# Values estimated by a neural network for known or invented materials (not first-principles results)

With ML-r²SCAN, we obtain for Zn at infinite dilution in hexagonal Zr (space group P6_3/mmc) a heat of solution from its element of -0.14 eV.
Calculations on LuPd/SiO2 with ML-r²SCAN (remark: a learned potential made the glass) yield a unrelaxed work of separation of 1.97 J/m².
Calculations on orthorhombic K2AgNbO4 (space group Fddd) with ML-r2SCAN+rVV10 yield a hole mass of 3.06 m_e.
Calculations on tetragonal HfSiO4(101) covered by tetragonal MgF2(110) with ML-r2SCAN+rVV10 with HSE06 band edges yield a valence offset (film less substrate) of -2.89 eV.
Calculations on tetragonal Mn2Co6Ga7Pb (space group P4/nmm) with ML-r²SCAN yield a bulk modulus of 86 GPa.
With ML-r²SCAN, we obtain for Nb2InFeCo (space group P1) an energy of formation of 0.00 eV per atom.
Calculations on a film of Mo on InAlP2(110) with ML-r²SCAN yield an interface energy of 1.08 J/m².
With ML-r2SCAN+U and PBEsol+U, we obtain for orthorhombic NaBeB3O6 (space group C222_1) an electronic permittivity of 2.38.
With ML-r2SCAN with HSE06 band edges, we obtain for O on the N site in tetragonal Be3GePN5 (space group P-4) (remark: further charges may be stable) a transition level above valence band (+1/0) of 4.00 eV.
Calculations on MoZn on amorphous HfO2 with ML-r²SCAN (remark: a learned potential made the glass) yield a unrelaxed work of separation of 1.24 J/m².
Calculations on amorphous Nb2O5 on monolayer MoTe2 with ML-r2SCAN with hybrid band edges (remark: a learned potential made the glass; this method failed a lab check) yield an electron barrier of -0.29 eV.
With ML-r2SCAN+rVV10 with HSE06 band edges, we obtain for tetragonal Zr3GeO8(001) covered by cubic YNiSb(100) a valence offset (film less substrate) of 4.59 eV.
Calculations on the (100) surface of TiRu7O16 (space group Immm) with ML-RPBE yield an adsorption energy of H by RPBE of -0.92 eV.
Calculations on orthorhombic CaLaNi2In4 (space group Amm2) with ML-r²SCAN yield a bulk modulus of 69 GPa.
With ML-r²SCAN, we obtain for orthorhombic Ca3GeO (space group Imma) a static permittivity of 30.3.
With ML-r²SCAN, we obtain for amorphous S53Fe47 oxynitride with 34% N (remark: a learned potential made the glass) an estimated gap with tail states of 1.95 eV.
With ML-r²SCAN, we obtain for tetragonal RbNaVMoPo6 (111) (space group P4/nmm) a work function of 4.02 eV.
Calculations on the interchange of one Bi atom and one In atom in hexagonal BiInO3 (space group P6_3cm) (charge: 0) with ML-r²SCAN yield an energy to exchange two nearby atoms of 1.02 eV.
Calculations on ZrSn (space group P4/mmm) with ML-r²SCAN yield a bulk modulus of 103 GPa.
Calculations on the interchange of one Be atom and one Al atom in rhombohedral Be3Al2O8 (space group R-3m) (charge: 0) with ML-r2SCAN+U yield an energy to exchange two nearby atoms of 0.93 eV.
Calculations on amorphous 33SiO2–25SnO2–25ZnO–17MgO (mol%) with ML-r2SCAN+rVV10 (remark: a learned potential made the glass) yield a Young's modulus of 98 GPa.
Calculations on a BaHf0.5Ge0.5O3/LaAl0.5Sc0.5O3 heterostructure, (001) orientation, at the in-plane lattice constant of SrSnO3 with an ML model of a dielectric-dependent hybrid+SOC (remark: this method failed a lab check) yield a hole barrier from the first layer into the second of -0.31 eV.
Calculations on trigonal SrMgCu2Ge2 (space group P-3m1) with ML-r²SCAN yield a shear modulus of 42.3 GPa.
Calculations on a film of VPt2 on 3C-SiC(100) with ML-r2SCAN with HSE06 band edges (remark: this method failed a lab check) yield an electron barrier of 0.71 eV.